the Si$_{2}$GeO$_{6}$(310) surface in Pnnm was studied in ML-r2SCAN, where its E$_{vac}$ − E$_{VBM}$ equals 8.12 eV.

the Ga$_{2}$GeTe$_{4}$(0001) surface in P-3m1 was studied in ML-r2SCAN+D4, where its E$_{vac}$ − E$_{VBM}$ equals 4.60 eV.

Within ML-r2SCAN, the CeTiO$_{4}$(001) surface in I4$_{1}$/a is found to have an E$_{vac}$ − E$_{VBM}$ of 7.34 eV.

the CeNCl(001) surface in P4/nmm was studied in ML-r2SCAN+D4, where its E$_{vac}$ − E$_{VBM}$ equals 6.41 eV.